Output of a DFT surrogate for possibly hypothetical materials (not calculations).

With ML-DFT (r2SCAN), we obtain for a (01-12)-oriented surface of Al2C3V5 (R-3m) an electron work function of 4.29 eV. With ML-HSE06 with spin-orbit coupling where it matters, over all directions, we obtain for AsCsHNa (P1) an average electron effective mass of 0.30 m₀. Calculations on a (001)-oriented surface of Al24In9Y4 (C2/m) with an ML model of the study of adsorption in HSE06 (starting from r2SCAN's structures) yield an adsorption energy E_ads of CO calculated with the HSE06 hybrid functional of -0.50 eV. Calculations on a (001)-oriented surface of BiCoSe3 (P2_1/m) with ML-r2SCAN+rVV10 yield an electron work function of 5.31 eV. With ML-r2SCAN+rVV10, we obtain for amorphous Te39Zn36In25 oxide (remark: a learned potential made the glass) a ρ of 5.89 g/cm3. Calculations on Se on Sb's site in SbAsO4 (P21/m) with ML-r2SCAN+rVV10 with HSE06 band edges (remark: further charges may be stable) yield a transition level ε(1+/0) measured from the VBM of 2.29 eV. With ML-DFT (r2SCAN), we obtain for GeNV3 (P6mm) a formation energy from the elements of -0.75 eV atom⁻¹. With ML-hybrid DFT (HSE06), we obtain for LaMo2O8Y (P2_1/c) a high-frequency dielectric constant of 4.54. With ML-r2SCAN+rVV10 with HSE06 band edges, we obtain for As on Ag's site in AgAsS3 (R-3) (remark: further charges may be stable) a transition level ε(1+/0) measured from the VBM of 0.75 eV. Calculations on amorphous Ta0.62Ge0.38O1.827N0.322 with ML-DFT (r2SCAN) (remark: a learned potential made the glass) yield an E_form of -2.33 eV atom⁻¹. Calculations on a barium dopant on a mercury site in Cd2HgSSe2 (Cmc2_1) with ML-r2SCAN+rVV10 with HSE06 band edges (remark: further charges may be stable) yield a transition level ε(1+/0) measured from the VBM of 0.03 eV. With ML-DFT (r2SCAN), we obtain for a film of RhSn2 on aluminum nitride (10-10) an interface energy of 2.20 J/m². With ML-r2SCAN with HSE06 band edges, we obtain for hydrogen in an interstitial position in barium disilicate (BaSi2O5) (C2/c) (at the chemical potential limit most favorable to the defect) (remark: further charges may be stable) a formation energy ΔEf with the Fermi level at the center of the bandgap of 0.93 eV. Calculations on a film of lanthanum monogermanide on β-Ga2O3(010) with ML-r2SCAN with HSE06 band edges (remark: this method failed a lab check) yield an Ec − EF at the interface of 0.06 eV. With ML-DFT (r2SCAN), we obtain for a neutral missing hafnium atom in Ag8B2HfMg10Mo (Amm2) (at the Hf-rich extreme) a formation energy of 2.47 eV. With ML-HSE06+SOC, we obtain for the interface of Mg0.375Cd0.0625Zn0.5625O with In0.1875Al0.8125N (substrate: ZnO(10−10)) (remark: this method failed a lab check) a barrier height for holes going from Mg0.375Cd0.0625Zn0.5625O to In0.1875Al0.8125N of 0.01 eV. Calculations on interstitial oxygen in monocalcium gallate (CaGa2O4) (Fd-3m) (at the chemical potential limit most favorable to the defect) with ML-r2SCAN with HSE06 band edges (remark: further charges may be stable) yield a formation energy ΔEf with the Fermi level at the center of the bandgap of 2.25 eV. Calculations on CaNiAl (Imma) with ML-DFT (r2SCAN) yield a bulk modulus K of 78 GPa. Calculations on HfN8Si5 (C2/m) with ML-DD-RSH-CAM with spin-orbit coupling yield an estimated electronic band gap of 4.16 eV. Calculations on Bi2O5Zn (Pbca) with ML-r2SCAN, averaged at 300 K, over all directions yield an average hole effective mass of 5.0 m₀. With ML-DFT (r2SCAN), we obtain for the (021) surface of MgGe3Se4 (Cmmm) a γ_surf of 0.23 J/m². Calculations on CoN3Na9P3 (P6_3/mmc) with ML-r2SCANh yield an estimated electronic band gap of 1.28 eV. Calculations on a (100)-oriented surface of zirconium(IV) carbide (ZrC) (Fm-3m) with an ML model of the study of adsorption in HSE06 (starting from r2SCAN's structures) yield an adsorption energy E_ads of OH calculated with the HSE06 hybrid functional of -0.04 eV. Calculations on a (001)-oriented surface of BBr4Li (P-42c) (from the bulk band edges) with ML-r2SCAN+rVV10 yield an ionization energy of 7.35 eV.